Approximate values from a learned model for materials that may not exist (not simulated directly).

Calculations on CsTeF5 (Pnma) with ML-r²SCAN yield an α$_{h}$ of 17.

Calculations on Ca$_{6}$GeS$_{4}$Se$_{4}$Sn (P4/mmm) with ML-r²SCAN+rVV10 and r²SCAN yield an α$_{h}$ of 1.4.

With ML-r²SCAN, we obtain for La$_{2}$Mg$_{15}$N$_{9}$Sb$_{3}$ (P$\bar{1}$) an α$_{h}$ of 1.4.

Calculations on Ba2Se3S (P1) with ML-r²SCAN+rVV10 and r²SCAN yield an α$_{h}$ of 2.7.

With ML-r²SCAN, we obtain for ordered Hg$_{0.25}$Mg$_{0.75}$S (Pmn2$_{1}$) an α$_{h}$ of 2.5.

With ML-r²SCAN, we obtain for BaOSb$_{2}$Sr$_{3}$ (P4/mmm) an α$_{h}$ of 1.3.

With ML-r²SCAN, we obtain for C$_{19}$H$_{17}$NS$_{2}$ (P$\bar{1}$) an α$_{h}$ of 2.5.

With ML-r²SCAN+rVV10 and r²SCAN, we obtain for CaAl2Te4 (I-4) an α$_{h}$ of 1.6.

Calculations on Ca$_{2}$F$_{7}$Sc (P2$_{1}$/c) with ML-r²SCAN yield an α$_{h}$ of 17.

Calculations on Mg$_{2}$NiO$_{12}$SSe$_{2}$ (P2/c) with ML-r²SCAN yield an α$_{h}$ of 6.

With ML-r²SCAN+rVV10 and r²SCAN, we obtain for AlGa$_{2}$Sb$_{3}$ (I$\bar{4}$m2) an α$_{h}$ of 0.07.

With ML-r²SCAN, we obtain for BaGeO$_{7}$Ti$_{2}$ (P2$_{1}$) an α$_{h}$ of 6.